Machine-learning estimates, not calculations

formula	functional	separation work [J/m2]
β-Co(111)/hexagonal Zn(0001)	estimated r2SCAN+rVV10	3.02
pyrite-type PdSb2(111)/α-Ti3AlC2(0001)	estimated r2SCAN+rVV10	3.37